Estimates for ideal, clean interfaces

- P4/mmm FePt(100) on P63/mmc PtSn(10-11): surrogate r2SCAN+rVV10 work per unit area to separate the interface into two free surfaces 3.06 J/m²
- Ta2B (001) [I4/mcm] on top of VB2 (10-12) [P6/mmm]: surrogate r2SCAN+rVV10 work per unit area to separate the interface into two free surfaces 5.85 J/m²
- Ti2O (0001) [P-3m1] on top of SrZn2As2 (10-11) [P-3m1]: surrogate r2SCAN+rVV10 (remark: this method failed a lab check: work of separation) work per unit area to separate the interface into two free surfaces 1.88 J/m²
- Hf2Te (001) [C2/m] on top of UO2F2 (0001) [R-3m]: surrogate r2SCAN+rVV10 (remark: this method failed a lab check: work of separation) work per unit area to separate the interface into two free surfaces 1.11 J/m²
- Ta3AlC2 (0001) [P63/mmc] on top of HfB2 (10-11) [P6/mmm]: surrogate r2SCAN+rVV10 work per unit area to separate the interface into two free surfaces 4.69 J/m²
- LiPb (11-20) [R-3m] on top of Ag (100) [Fm-3m]: surrogate r2SCAN+rVV10 work per unit area to separate the interface into two free surfaces 1.51 J/m²
- FeNi3 (111) [Pm-3m] on top of Ca3VN3 (001) [Cmcm]: surrogate r2SCAN+rVV10 (remark: this method failed a lab check: work of separation) work per unit area to separate the interface into two free surfaces 2.08 J/m²
- Im-3m Nb(110) on Fm-3m VN(100): surrogate r2SCAN+rVV10 work per unit area to separate the interface into two free surfaces 3.2 J/m²
- Ti3InN (111) [Pm-3m] on top of Os (0001) [P63/mmc]: surrogate r2SCAN+rVV10 work per unit area to separate the interface into two free surfaces 5.15 J/m²
- NiAl (111) [Pm-3m] on top of CdUO4 (010) [Cmmm]: surrogate r2SCAN+rVV10 (remark: this method failed a lab check: work of separation) work per unit area to separate the interface into two free surfaces 1.97 J/m²
- IrO2 (100) [P42/mnm] on top of Ag2F (01-11) [P-3m1]: surrogate r2SCAN+rVV10 work per unit area to separate the interface into two free surfaces 1.7 J/m²
- Pr (0001) [P63/mmc] on top of Bi2Te3 (0001) [R-3m]: surrogate r2SCAN+rVV10 (remark: this method failed a lab check: work of separation) work per unit area to separate the interface into two free surfaces 1.58 J/m²
- V (110) [Im-3m] on top of RbBr (100) [Fm-3m]: surrogate r2SCAN+rVV10 (remark: this method failed a lab check: work of separation) work per unit area to separate the interface into two free surfaces 0.43 J/m²
- TbHg (111) [Pm-3m] on top of Na3OCl (100) [Pm-3m]: surrogate r2SCAN+rVV10 (remark: this method failed a lab check: work of separation) work per unit area to separate the interface into two free surfaces 1.76 J/m²
- TaSi2 (10-11) [P6422] on top of LaMg3 (100) [Fm-3m]: surrogate r2SCAN+rVV10 work per unit area to separate the interface into two free surfaces 2.58 J/m²
- P6/mmm TaB2(0001) on I4/mmm Pt2Si(112): surrogate r2SCAN+rVV10 work per unit area to separate the interface into two free surfaces 4.54 J/m²